Calculated results with some random noise added

Crystal, Space group, System, Method, Remark, Result
monoclinic HfO2, -, C on O's site next to interstitial Cu, approximate HSE06, the host may rearrange around C_O–Cu_i(+4); a level of C_O–Cu_i may be missing, stabilization energy of the pair in C_O(+3) + Cu_i(+1) → C_O–Cu_i(+4) -0.19 eV
quartz (SiO2), P3221, K atom at an interstitial site, approximate HSE06, the host may rearrange around K_i(-1), location of ε(+1/-1) above the valence band edge 7.03 eV
ZnSe, F-43m, "Ag on interstitial sites [+1], zinc-blende", approximate r2SCAN, -, energy barrier for diffusion (excluding formation) (in all three dimensions) 0.4 eV
monoclinic ZrO2, P21/c, O monovacancy and substitutional N on the O site on neighbouring sites, approximate HSE06, -, binding energy with the Fermi level at mid-gap 0.98 eV
wurtzite AlN, -, carbon atom occupying a nitrogen site, approximate HSE06, C_N(+5) may not be converged; C_N(+4) may not be converged, "+5/+4 level, VBM-referenced -0.19 eV"
MgO, Fm-3m, "N atom at an interstitial site in the -1 charge state, rock-salt", approximate HSE06, -, hopping barrier for long-range diffusion (in all three dimensions) 1.49 eV
BAs, -, "Co interstitial with charge 0, zinc-blende, unpaired electrons: 1", approximate r2SCAN, -, migration barrier (in all three dimensions) 1.31 eV
zinc-blende InP, -, complex of tin on the indium site and the phosphorus vacancy, approximate HSE06, -, defect-pair binding energy for Sn_In(+1) + v_P(+1) → Sn_In–v_P(+2) 0.01 eV
4H-SiC, P63mc, As_Si-C_i complex, approximate HSE06, -, energy released by the reaction As_Si(+1) + C_i(0) → As_Si–C_i(+1) -0.39 eV
silicon, -, one Bi atom in place of a host Si atom with interstitial O as its nearest neighbour, approximate HSE06, -, binding energy of the neutral pair -0.31 eV
diamond, -, complex of a S_C substitution and tin replacing a carbon atom, approximate HSE06, S_C–Sn_C(-1) has rearranged away from the named sites; the host may rearrange around S_C–Sn_C(-1); S_C–Sn_C(-1) may not be converged; S_C–Sn_C(-2) has rearranged away from the named sites; the host may rearrange around S_C–Sn_C(-2); S_C–Sn_C(-2) may not be converged, thermodynamic -1/-2 level above the valence band 5.13 eV
bixbyite Y2O3, -, nearest-neighbor pair of substitutional Si on the Y sublattice and Al replacing an Y atom, approximate HSE06, some electrons of Al_Y–Si_Y(-2) may be the host's own, pair binding energy (Al_Y(-1) + Si_Y(-1) → Al_Y–Si_Y(-2)) 0.61 eV
"crystalline InGaZnO4, with Ga and Zn ordered in rows", -, In vacancy, approximate HSE06, the host may rearrange around v_In(0), ε(0/-2) above the valence band maximum 1.25 eV
"SiGe, ordered as zinc blende (the real alloy is random)", -, nearest-neighbor pair of substitutional phosphorus on the silicon sublattice and substitutional boron on the germanium sublattice, approximate HSE06, P_Si(+1) can rearrange into a lower defect, charge-neutral pair binding energy 0.99 eV
germanium, -, Sn at a site normally held by Ge with a single Ge vacancy as its nearest neighbour, approximate HSE06, -, binding energy of the neutral pair 1.05 eV
fcc Ir, -, Pd_Ir + V_Ir complex, approximate r2SCAN, -, long-range migration barrier (in all three dimensions) 2.78 eV
wurtzite ZnO, -, N in place of one O atom beside a Cu atom occupying a Zn site, approximate HSE06, -, fixed-charge binding energy (q = 0) 0.04 eV
bulk 2H-WS2, -, single Mo atom replacing W paired with an empty W lattice site at nearest-neighbour distance, approximate HSE06, -, neutral-state association energy -0.23 eV
beta-Ga2O3, -, single Fe atom replacing Ga with one F atom in place of a host O atom as its nearest neighbour, approximate HSE06, -, "+2/+1 level, VBM-referenced -0.13 eV"
zinc-blende GaP, -, first-neighbour pair formed by one Zn atom in place of a host Ga atom and the N_P substitutional defect, approximate HSE06, -, binding energy (positive if they attract) (N_P(0) + Zn_Ga(-1) → N_P–Zn_Ga(-1)) 0.13 eV
α-Al2O3, -, interstitial O and an extra O atom between lattice sites side by side, approximate HSE06, -, transition level below conduction band (+1/0) 6.43 eV
cubic Sc2O3, Ia-3, Sc vacancy beside substitutional F on the O sublattice, approximate HSE06, -, charge-conserving binding energy for F_O(+1) + v_Sc(-3) → F_O–v_Sc(-2) 1.33 eV
bixbyite In2O3, -, complex of W substituting for In and one C atom in place of a host O atom at nearest-neighbour separation, approximate HSE06, a level of C_O–W_In may be missing, binding energy (positive if they attract) (between neutral defects) 3.07 eV
zinc-blende GaAs, F-43m, nearest-neighbor pair of a Zn atom occupying a Ga site and Te replacing an As atom, approximate HSE06, -, pair binding energy at total charge 0 0.72 eV
"Hf0.5Zr0.5O2 in hafnia's polar orthorhombic form, with Hf and Zr in alternate (001) planes", -, La on Hf's site, approximate HSE06, -, transition level above valence band (0/-1) 1.2 eV
β-Si3N4, P63/m, vacancy on the N sublattice in the first coordination shell of a single O atom replacing N, approximate HSE06, the host may rearrange around O_N–v_N(-3); the host may rearrange around O_N(-1), binding energy of the pair in charge state -3 0.78 eV
anatase TiO2, I41/amd, 1NN complex of the N-on-O substitution with a single N atom replacing O, approximate HSE06, a level of N_O–N_O may be missing, thermodynamic charge transition level (+4/+2) from the valence band 2.69 eV
YOF, R-3m, "Hf migration by the interstitial mechanism, rhombohedral, charge +2, unpaired electrons: 2", approximate r2SCAN, "If the spin changes on the way, to 0 unpaired electrons, the barrier in r2SCAN could be as low as 3.91 eV", migration barrier (within the (0 0 1) plane) 4.13 eV
α-CaF2, -, single F vacancy in the first coordination shell of the Y_Ca substitutional defect, approximate HSE06, -, 0/-1 charge-state transition energy above the VBM 9.74 eV
BN, -, "interstitially diffusing Ag in charge state 0, hexagonal, unpaired electrons: 1", approximate HSE06, -, long-range migration barrier (within the (0 0 1) plane) 0.26 eV
GeO2, P3121, "Cl_O bound to a nearest-neighbour O vacancy in the +1 charge state, α-quartz", approximate r2SCAN, -, kinetic barrier to long-range diffusion (along [0 0 1]) 3.62 eV
"hafnon, HfSiO4", -, nearest-neighbour pair of Si at a site normally held by Hf and H at an interstitial site, approximate HSE06, -, binding energy in the neutral charge state 2.91 eV